| crystal | theory | remark | Schottky barrier height for electrons [eV] |
|---|---|---|---|
| Fm-3m AcH2(111) on P42/mmc PtS(112) | ML-r²SCAN+rVV10 with HSE06 band edges | this method failed a lab check | 0.62 |